Machine-learning estimates for real and hypothetical materials (not simulated directly)

Calculations on Co1 O6 Pb3 Y1 in P-3m1, #164 (at a temperature of 300 K) with ML-r2SCAN+U yield a lattice thermal conductivity κl in the absence of isotopic disorder of 2.92 W/m·K. With ML-DFT-r2SCAN, we obtain for Sr13Nb6GaOsO32 in P-1 (at 300 K) a lattice thermal conductivity κl in the absence of isotopic disorder of 2.20 W/m·K. With ML-DFT-r2SCAN, we obtain for K3 O6 Rh1 Sc2 in C2/m, #12 (at a temperature of 300 K) a lattice thermal conductivity κl in the absence of isotopic disorder of 9.0 W/m·K. Calculations on O7 Sr3 Ti2 in Cmc2_1, #36 (at a temperature of 300 K) with ML-DFT-r2SCAN yield a lattice thermal conductivity κl in the absence of isotopic disorder of 2.91 W/m·K. Calculations on VCl4 in C2/m with ML-r2SCAN+rVV10 yield an isotopically pure average lattice thermal conductivity at room temperature (r2SCAN, BTE) of 2.09 W/m·K. With ML-DFT-r2SCAN, we obtain for Ir1 Nd1 S3 in Pnma, #62 (at a temperature of 300 K) a lattice thermal conductivity κl in the absence of isotopic disorder of 6.1 W/m·K. Calculations on Ra3In14SnSe22 in Pm with ML-r2SCAN+rVV10 yield an isotopically pure average lattice thermal conductivity at room temperature (r2SCAN, BTE) of 0.39 W/m·K. Calculations on Mo1 O7 S1 Sr2 in R-3, #148 (temperature: 300) with ML-DFT-r2SCAN yield an isotopically pure average lattice thermal conductivity at room temperature (r2SCAN, BTE) of 1.22 W/m·K.